At the ML-hybrid DFT (HSE06) level, the (11-20) surface of Bi3Ge2Sb3O14 (R-3m) (from the bulk band edges) shows an ionization potential of 5.31 eV. According to ML-r2SCAN+rVV10, the (10-1) surface plane of monoclinic Te2Sn2AsP3 (C2) (from the bulk band edges) has an ionization potential of 4.83 eV. According to ML-hybrid DFT (HSE06), the (100) surface plane of monoclinic indium aluminum oxide InAlO3 (C2/c) (from the bulk band edges) has an ionization potential of 8.07 eV. According to ML-DFT (r2SCAN), the (101) surface plane of tetragonal copper gallium telluride CuGaTe2 (I-42d) (from the bulk band edges) has an ionization potential of 4.68 eV. At the ML-hybrid DFT (HSE06) level, the (1-20) surface of Ba2In2(B2O5)(BO3)2 (P-1) (from the bulk band edges) shows an ionization potential of 6.96 eV. At the ML-hybrid DFT (HSE06) level, the (001) surface plane of orthorhombic cadmium bismuth oxide CdBi2O4 (Pbcn) (from the bulk band edges) shows an ionization potential of 5.84 eV. At the ML-hybrid DFT (HSE06) level, the (10-11) surface plane of rhombohedral LaOF (R-3m) (from the bulk band edges) shows an ionization potential of 6.98 eV. According to ML-hybrid DFT (HSE06), the (20-1) surface plane of monoclinic lanthanum nickel fluoride La2NiF8 (C2/m) (from the bulk band edges) has an ionization potential of 8.84 eV. At the ML-r2SCAN+U level, the (10-12) surface plane of trigonal magnesium zinc strontium fluoride MgZnSrF6 (P-31c) (from the bulk band edges) shows an ionization potential of 8.67 eV. At the ML-r2SCAN+rVV10 level, the (10-10) surface plane of trigonal HfPtTeSe6 (P3m1) (from the bulk band edges) shows an ionization potential of 5.39 eV. According to ML-hybrid DFT (HSE06), the (0001) surface plane of hexagonal sodium iodide NaI (P63mc) (from the bulk band edges) has an ionization potential of 7.19 eV. At the ML-DFT (r2SCAN) level, the (10-11) surface plane of rhombohedral lutetium bismuth scandium oxide LuBi16Sc15O48 (R3) (from the bulk band edges) shows an ionization potential of 5.85 eV.